Estimated by a model fitted to DFT

Crystal  Space group  Case  Functional  Remark  Result
4H-SiC  P63mc  complex of a Mg atom occupying a C site and a H interstitial  estimated HSE06  shallow levels aren't counted  (+2/+1) level measured from the valence band maximum 0.39 eV
monoclinic HfO2  -  complex of Te occupying one O site and the Mg-on-Hf substitution at nearest-neighbour separation  ML-estimated HSE06  -  binding energy associated with Mg_Hf(-2) + Te_O(+2) → Mg_Hf–Te_O(0) 2.59 eV
CaF2  Fm-3m  migration of interstitial Pt, fluorite-type, charge +2  ML-estimated HSE06  -  energy barrier for diffusion (excluding formation) 2.11 eV
2H-WS2  P63/mmc  nearest-neighbor pair of Sr on the W site and a Ga atom occupying a S site  surrogate HSE06  shallow levels aren't counted  CBM-referenced depth of ε(+1/0) 1.15 eV